ML-r2SCAN with HSE06 band edges predicts that a ScAu/AlN (101̄0) Schottky junction (remark: this method failed a lab check) has an electron barrier of 2.5 eV. ML-r2SCAN+rVV10 predicts that C24H32O5 (space group P1) has a bulk modulus of 12 GPa.